Surrogate-model predictions for materials that may not exist:

Compound; Space group; Case; Method; Formation energy of a close antisite pair [eV]
RuSi₂; No. 58; Si–Ru antisite pair, charge: 0; ML-r²SCAN; 3.81
Mg3SiO; Pnma; Mg and Si on each other's sites, charge: 0; ML-r²SCAN; 5.15
Co₄GeB; No. 62; Ge–B antisite pair, charge: 0; ML-r²SCAN; 1.62
Ni2MoGa; Fm-3m; Ni and Mo on each other's sites, charge: 0; ML-r²SCAN; 0.34